Output of a DFT surrogate for possibly hypothetical materials.

When amorphous Zn33Si29Sb26Ge12 oxide is calculated with ML-r2SCAN+rVV10 (remark: a learned potential made the glass), the ΔE<sub>f</sub> is -2.03 eV/atom.
When amorphous Zr<sub>0.63</sub>Y<sub>0.37</sub>O<sub>1.81</sub> is calculated with ML-r2SCAN+rVV10 (remark: a learned potential made the glass), the ΔE<sub>f</sub> is -3.75 eV/atom.
We ran ML-r2SCAN+rVV10 on amorphous Ge<sub>0.74</sub>Zr<sub>0.19</sub>Nb<sub>0.07</sub>O<sub>2.04</sub> (remark: a learned potential made the glass) and found that its ΔE<sub>f</sub> is -2.14 eV/atom.
We ran ML-r2SCAN+rVV10 on amorphous Ti<sub>0.31</sub>In<sub>0.27</sub>Zr<sub>0.22</sub>Si<sub>0.2</sub>O<sub>1.86</sub> (remark: a learned potential made the glass) and found that its ΔE<sub>f</sub> is -2.97 eV/atom.
When amorphous Si76Al19Ba5 oxynitride with 44% N is calculated with ML-r2SCAN+rVV10 (remark: a learned potential made the glass), the ΔE<sub>f</sub> is -2.12 eV/atom.
We ran ML-DFT (r2SCAN) on amorphous Co77B19Ni4 (remark: a learned potential made the glass) and found that its ΔE<sub>f</sub> is 0.04 eV/atom.
We ran ML-r2SCAN+rVV10 on amorphous Al<sub>0.41</sub>Se<sub>0.4</sub>In<sub>0.19</sub> (remark: a learned potential made the glass) and found that its ΔE<sub>f</sub> is -0.66 eV/atom.
When amorphous Si39Pt36Y25 oxynitride with 13% N is calculated with ML-r2SCAN+rVV10 (remark: a learned potential made the glass), the ΔE<sub>f</sub> is -2.60 eV/atom.
When amorphous Ga62Zn19S19 oxide is calculated with ML-r2SCAN+rVV10 (remark: a learned potential made the glass), the ΔE<sub>f</sub> is -1.97 eV/atom.
We ran ML-r2SCAN+rVV10 on amorphous Si78Y22 oxide (remark: a learned potential made the glass) and found that its ΔE<sub>f</sub> is -3.15 eV/atom.
We ran ML-r2SCAN+rVV10 on amorphous Ge<sub>0.44</sub>Si<sub>0.31</sub>Te<sub>0.18</sub>As<sub>0.07</sub> (remark: a learned potential made the glass) and found that its ΔE<sub>f</sub> is 0.14 eV/atom.
When amorphous Ca87In7Se6 oxide is calculated with ML-r2SCAN+rVV10 (remark: a learned potential made the glass), the ΔE<sub>f</sub> is -2.90 eV/atom.
When amorphous Te<sub>0.64</sub>Sn<sub>0.32</sub>As<sub>0.04</sub> is calculated with ML-r2SCAN+rVV10 (remark: a learned potential made the glass), the ΔE<sub>f</sub> is -0.04 eV/atom.
When amorphous In<sub>0.87</sub>Si<sub>0.13</sub>O<sub>1.57</sub> is calculated with ML-r2SCAN+rVV10 (remark: a learned potential made the glass), the ΔE<sub>f</sub> is -1.95 eV/atom.
We ran ML-r2SCAN+rVV10 on amorphous C<sub>0.56</sub>B<sub>0.44</sub> (ρ = 2.815 g/cm³) (remark: a learned potential made the glass) and found that its ΔE<sub>f</sub> is 0.45 eV/atom.
When amorphous Sr<sub>0.42</sub>Ti<sub>0.39</sub>Ta<sub>0.19</sub>O<sub>1.68</sub> is calculated with ML-r2SCAN+rVV10 (remark: a learned potential made the glass), the ΔE<sub>f</sub> is -3.32 eV/atom.
When amorphous Ga<sub>0.57</sub>Zn<sub>0.43</sub>O<sub>1.28</sub> is calculated with ML-r2SCAN+rVV10 (remark: a learned potential made the glass), the ΔE<sub>f</sub> is -1.83 eV/atom.
We ran ML-r2SCAN+rVV10 on amorphous carbon-hydrogen (45 at.% C and 55 at.% H, ρ = 1.587 g/cm³) (remark: a learned potential made the glass) and found that its ΔE<sub>f</sub> is 0.00 eV/atom.
When amorphous Hf<sub>0.57</sub>B<sub>0.22</sub>Nb<sub>0.21</sub>O<sub>1.99</sub> is calculated with ML-r2SCAN+rVV10 (remark: a learned potential made the glass), the ΔE<sub>f</sub> is -3.28 eV/atom.
We ran ML-r2SCAN+rVV10 on amorphous B<sub>0.68</sub>Hf<sub>0.32</sub>O<sub>1.66</sub> (remark: a learned potential made the glass) and found that its ΔE<sub>f</sub> is -2.96 eV/atom.
When amorphous Se<sub>0.55</sub>Zr<sub>0.29</sub>Sb<sub>0.16</sub> is calculated with ML-r2SCAN+rVV10 (remark: a learned potential made the glass), the ΔE<sub>f</sub> is -0.95 eV/atom.
When amorphous Te<sub>0.53</sub>S<sub>0.27</sub>Ga<sub>0.2</sub> is calculated with ML-r2SCAN+rVV10 (remark: a learned potential made the glass), the ΔE<sub>f</sub> is -0.24 eV/atom.
When amorphous Si68Pt18B14 oxide is calculated with ML-r2SCAN+rVV10 (remark: a learned potential made the glass), the ΔE<sub>f</sub> is -2.66 eV/atom.
When amorphous Fe68B19W13 is calculated with ML-DFT (r2SCAN) (remark: a learned potential made the glass), the ΔE<sub>f</sub> is 0.12 eV/atom.
When amorphous Hf35W34Fe31 oxide is calculated with ML-r2SCAN+rVV10 (remark: a learned potential made the glass), the ΔE<sub>f</sub> is -2.70 eV/atom.
When amorphous Ti<sub>0.49</sub>Ta<sub>0.28</sub>Sc<sub>0.19</sub>Zr<sub>0.04</sub>O<sub>2.04</sub> is calculated with ML-r2SCAN+rVV10 (remark: a learned potential made the glass), the ΔE<sub>f</sub> is -3.32 eV/atom.
We ran ML-r2SCAN+rVV10 on amorphous In59Ga24Zn17 oxide (remark: a learned potential made the glass) and found that its ΔE<sub>f</sub> is -1.80 eV/atom.
We ran ML-r2SCAN+rVV10 on amorphous C-Si-N (25 at.% Si and 18 at.% N, balance C, ρ = 2.903 g/cm³) (remark: a learned potential made the glass) and found that its ΔE<sub>f</sub> is 0.07 eV/atom.
When amorphous Nb<sub>0.65</sub>Ga<sub>0.2</sub>Zr<sub>0.15</sub>O<sub>2.23</sub> is calculated with ML-r2SCAN+rVV10 (remark: a learned potential made the glass), the ΔE<sub>f</sub> is -2.82 eV/atom.
We ran ML-r2SCAN+rVV10 on amorphous Si<sub>0.4</sub>Se<sub>0.34</sub>Te<sub>0.26</sub> (remark: a learned potential made the glass) and found that its ΔE<sub>f</sub> is -0.17 eV/atom.
We ran ML-r2SCAN+rVV10 on amorphous Al67Si29Zr4 oxide (remark: a learned potential made the glass) and found that its ΔE<sub>f</sub> is -3.14 eV/atom.
When amorphous S<sub>0.45</sub>As<sub>0.44</sub>W<sub>0.11</sub> is calculated with ML-r2SCAN+rVV10 (remark: a learned potential made the glass), the ΔE<sub>f</sub> is -0.15 eV/atom.